{"compound": "Co3Zr4Ge", "space_group": "Pm", "method": "ML-r2SCAN", "plasma frequency [eV]": 1.9}
{"compound": "a-Al0.17As0.12Se0.71", "method": "ML-r²SCAN+rVV10", "remark": "a learned potential made the glass", "mass density [g/cm^3]": 4.1}
{"compound": "CuTeSnP3", "space_group": "Cm", "method": "ML-r2SCAN", "direction-averaged coefficient of linear thermal expansion (CLTE) at 300 K [ppm/K]": 9}
{"compound": "MgAl2Xe2Br12", "space_group": "P21/c", "method": "ML-r²SCAN+rVV10", "formation energy per atom [eV/atom]": -0.9}